Surrogate-model predictions

P4$_{2}$/mnm Bi$_{2}$MgO$_{6}$ (101) covered by R$\bar{3}$m Pt$_{2}$Te$_{3}$ (0001) by estimated r2SCAN+rVV10 (remark: this method failed a lab check: work of separation) => work of separation 1.02 J/m²